Formula	Symmetry	System	Method	Remark	Result
NaCuAl<sub>2</sub>S<sub>4</sub>	Pc, No. 7	(110) facet	an ML model of the study of adsorption in HSE06 (starting from r2SCAN's structures)	-	HSE06-calculated sulfur adsorption energy ΔE_S 0.3 eV
Au (111)/LaPO<sub>4</sub> (001)	-	-	ML-r2SCAN+rVV10 with HSE06 band edges	-	n-type Schottky barrier height 4.0 eV
Zr<sub>4</sub>Co<sub>2</sub>C	Fd-3m, No. 227	-	ML-PBEsol	-	G 69 GPa
Cd<sub>2</sub>Ga<sub>6</sub>S<sub>11</sub>	C2, No. 5	sulfur-on-gallium antisite defect	ML-HSE06	further charges may be stable	transition level ε(+1/0) measured from the VBM 1.0 eV
ordered CsSn<sub>0.5</sub>Ge<sub>0.5</sub>S<sub>2</sub>	P-1, No. 2	-	ML-r2SCAN+rVV10	-	predicted band gap 2.5 eV
BaCuYS<sub>3</sub>	Cmcm, No. 63	-	ML-r²SCAN	-	heat of formation -2.0 eV atom⁻¹
Al<sub>29</sub>Si<sub>10</sub>C<sub>10</sub>N<sub>29</sub>	Cm, No. 8	-	ML-r²SCAN	-	average electron effective mass 0.6 m0
Li<sub>4</sub>HoP<sub>2</sub>	Amm2, No. 38	-	ML-r²SCAN	-	G 46 GPa
WN (10-12) [P-6m2]/ZnSe (110) [F-43m]	-	-	ML-r2SCAN+rVV10 with HSE06 band edges	this method failed a lab check	n-type Schottky barrier height 0.6 eV
NdHoZr<sub>2</sub>O<sub>7</sub>	Imma, No. 74	-	ML-r²SCAN	-	ε<sub>s</sub> 35
IrRh<sub>3</sub>Sb<sub>4</sub>	P-3m1, No. 164	-	ML-r²SCAN	-	K<sub>0</sub> 155 GPa
C7H7NO2	C2	-	ML-r²SCAN	-	ε<sub>inf</sub> 2.9
SrPd<sub>2</sub>GaAl	P4/nmm, No. 129	-	ML-r²SCAN	-	G 21 GPa
a-As–P–Se (4 at.% As, 9 at.% P and 87 at.% Se)	-	-	ML-r²SCAN	a learned potential made the glass	ε<sub>s</sub> 9
LaScSiO<sub>5</sub>	P-1, No. 2	neutral oxygen monovacancy, O-rich conditions	ML-r²SCAN	-	energy of formation 6.0 eV
Ni2AlSn2	P-3m1	-	ML-r²SCAN	-	predicted band gap 0.0 eV